At the ML-HSE06 level, fluorine substituting for oxygen (F_O) in MgSeO₄ in Cmcm (remark: further charges may be stable) shows a charge-state transition level (0/+) referenced to the VBM of 2.48 eV. According to ML-r2SCAN+rVV10 with HSE06 band edges, a phosphorus-on-copper antisite defect (P_Cu) in Ca₄CuP₃ in P6₃/mmc (remark: further charges may be stable) has a charge-state transition level (0/+) referenced to the VBM of 0.33 eV. According to ML-r2SCAN with HSE06 band edges, an aluminum-on-antimony antisite defect (Al_Sb) in AlSbO₄ in C2 (remark: further charges may be stable) has a charge-state transition level (0/+) referenced to the VBM of 0.88 eV. At the ML-HSE06 level, magnesium substituting for lutetium (Mg_Lu) in Lu₅GaS₉ in P1̄ (remark: further charges may be stable) shows a charge-state transition level (0/+) referenced to the VBM of 0.24 eV.